Machine-learning estimates, not calculations

With ML-predicted r²SCAN, we obtain for migration of the Bi_C–V_C pair in SiC (F-43m) (3C, q=+1) a migration barrier of 6.46 eV. With surrogate r²SCAN, we obtain for migration of the Be interstitial in GeO2 (P4_2/mnm) (rutile, q=+2) a migration barrier of 0.66 eV. With ML-predicted r²SCAN, we obtain for migration of the Co interstitial in BN (F-43m) (zinc-blende, q=0) a migration barrier of 0.76 eV.